Learned estimates of DFT results for real and hypothetical materials (not simulated directly):

compound & functional & remark & interface separation energy [J m⁻²] \\
\hline
YTaO$_{4}$(010) (M′-fergusonite type)/Zn(0001) interface & ML-r2SCAN+rVV10 & this method failed a lab check & 0.4 \\
Nb(110) on B-ended MoB2(0001) (rhombohedral MoB2 structure) & ML-r2SCAN+rVV10 & this method failed a lab check & 5.6 \\
Pd(111) on Ti2N(110) (anti-rutile structure) & ML-r2SCAN+rVV10 & this method failed a lab check & 4.4 \\
C(110) (diamond structure)/AgMg(110) interface & ML-r2SCAN+rVV10 & this method failed a lab check & 2.7 \\
BaO(110) (rock salt type)/CuAu(101) interface & ML-r2SCAN+rVV10 & this method failed a lab check & 1.1 \\
LiNbO$_{3}$(11$\bar{2}$0) (lithium niobate type)/NiAl(110) interface & ML-r2SCAN+rVV10 & this method failed a lab check & 1.1 \\
MgCO$_{3}$(10$\bar{1}$4) (calcite type)/K(110) interface & ML-r2SCAN+rVV10 & this method failed a lab check & 0.3 \\
Y$_{2}$Si$_{2}$O$_{7}$(111) (thortveitite type)/In(101) interface & ML-r2SCAN+rVV10 & this method failed a lab check & 0.5 \\
Al3Sc(111) on In2O3(110) (bixbyite structure) & ML-r2SCAN+rVV10 & this method failed a lab check & 2.0 \\
MgF$_{2}$(101) (rutile type)/Zn(0001) interface & ML-r2SCAN+rVV10 & this method failed a lab check & 0.3 \\
CoAl(110) on BaO-ended BaSnO3(001) (cubic perovskite structure) & ML-r2SCAN+rVV10 & this method failed a lab check & 0.8 \\
MoB$_{2}$(01$\bar{1}$2) (rhombohedral MoB$_{2}$ type)/Cu$_{3}$Au(111) interface & ML-r2SCAN+rVV10 & this method failed a lab check & 3.1 \\
TaSi$_{2}$(11$\bar{2}$1) (C40 type)/Cu$_{3}$Au(111) interface & ML-r2SCAN+rVV10 & this method failed a lab check & 3.0 \\
Fe(110) on Li3PO4(010) (lithiophosphate structure) & ML-r2SCAN+rVV10 & this method failed a lab check & 0.7 \\
W(110) on ZnWO4(010) (wolframite structure) & ML-r2SCAN+rVV10 & this method failed a lab check & 1.6 \\
WO$_{2}$(100) (tugarinovite type)/NiAl(110) interface & ML-r2SCAN+rVV10 & this method failed a lab check & 1.7 \\
Cu3Au(111) on BaWO4(001) (scheelite structure) & ML-r2SCAN+rVV10 & this method failed a lab check & 0.5 \\
CuPd(110) on ReB2(10−10) (rhenium diboride structure) & ML-r2SCAN+rVV10 & this method failed a lab check & 4.2 \\
Ir(001) on BeO(10−10) (wurtzite structure) & ML-r2SCAN+rVV10 & this method failed a lab check & 1.0 \\
KCl(110) (rock salt type)/Cr(110) interface & ML-r2SCAN+rVV10 & this method failed a lab check & 0.6 \\
Pd(001) on YTaO4(−111) (M′-fergusonite structure) & ML-r2SCAN+rVV10 & this method failed a lab check & 1.1 \\
MgTiO$_{3}$(0001) (ilmenite type)/CuZn(110) interface & ML-r2SCAN+rVV10 & this method failed a lab check & 0.8 \\
Sb$_{2}$O$_{3}$(100) (valentinite type)/Mg(0001) interface & ML-r2SCAN+rVV10 & this method failed a lab check & 0.2 \\
Mo-terminated MoB$_{2}$(0001) (rhombohedral MoB$_{2}$ type)/Pt(001) interface & ML-r2SCAN+rVV10 & this method failed a lab check & 5.8 \\
WC-terminated W$_{2}$C(110) (ζ-Fe2N type)/Ag(111) interface & ML-r2SCAN+rVV10 & this method failed a lab check & 2.4 \\
YAlO$_{3}$(010) (orthorhombic perovskite type)/Na(110) interface & ML-r2SCAN+rVV10 & this method failed a lab check & 1.7 \\
Ga(010) on TiN(001) (rock salt structure) & ML-r2SCAN+rVV10 & this method failed a lab check & 1.3 \\
CaCO$_{3}$(10$\bar{1}$4) (calcite type)/Sr(001) interface & ML-r2SCAN+rVV10 & this method failed a lab check & 0.6 \\
Ru(0001) on YAlO3(001) (orthorhombic perovskite structure) & ML-r2SCAN+rVV10 & this method failed a lab check & 1.7 \\
Rh(111) on SrMoO3(110) (cubic perovskite structure) & ML-r2SCAN+rVV10 & this method failed a lab check & 2.2 \\
NiSi(111) (MnP type)/Tl(0001) interface & ML-r2SCAN+rVV10 & this method failed a lab check & 1.5 \\
VC(110) (rock salt type)/Tl(0001) interface & ML-r2SCAN+rVV10 & this method failed a lab check & 1.8 \\